| crystal | method | remark | n-type barrier height [eV] |
|---|---|---|---|
| ML WSSe (Se side down) on a NiTe2 electrode | ML-r²SCAN+rVV10 with HSE06 band edges | this method failed a lab check | 1.25 |
| ML SnSe on a Pd(110) electrode | ML-r²SCAN+rVV10 with HSE06 band edges | this method failed a lab check | 0.75 |
| ML ZrNCl on a Cu3Au(111) electrode | ML-r²SCAN+rVV10 with HSE06 band edges | this method failed a lab check | 0.23 |
| monolayer ZrSe2 on Tl(0001) | ML-r²SCAN+rVV10 with HSE06 band edges | this method failed a lab check | 0.21 |
| ML ZrS2 on a TiSe2 electrode | ML-r²SCAN+rVV10 with HSE06 band edges | this method failed a lab check | 0.48 |
| ML BiOBr on a Cu(110) electrode | ML-r²SCAN+rVV10 with HSE06 band edges | this method failed a lab check | -0.58 |
| monolayer SnSe on Sn(101) | ML-r²SCAN+rVV10 with HSE06 band edges | this method failed a lab check | 0.74 |
| monolayer ZrNCl on VN(100) | ML-r²SCAN+rVV10 with HSE06 band edges | this method failed a lab check | 0.09 |
| ML Bi2Te3 on a TiN(110) electrode | ML-r²SCAN+rVV10 with HSE06 band edges | this method failed a lab check | -0.88 |
| ML ZrS3 on a NbS2 electrode | ML-r²SCAN+rVV10 with HSE06 band edges | this method failed a lab check | 1.46 |
| ML GeS on a TaS2 electrode | ML-r²SCAN+rVV10 with HSE06 band edges | this method failed a lab check | 2.23 |
| monolayer SnSe on Co(10-10) | ML-r²SCAN+rVV10 with HSE06 band edges | this method failed a lab check | 0.52 |
| ML MoSe2 on a ZrSiS electrode | ML-r²SCAN+rVV10 with HSE06 band edges | this method failed a lab check | 1.06 |
| ML GaTe on a HfSiS electrode | ML-r²SCAN+rVV10 with HSE06 band edges | this method failed a lab check | 1.14 |
| ML GaTe on a TiS2 electrode | ML-r²SCAN+rVV10 with HSE06 band edges | this method failed a lab check | 1.81 |
| ML SnS2 on a Ru(0001) electrode | ML-r²SCAN+rVV10 with HSE06 band edges | this method failed a lab check | 0.81 |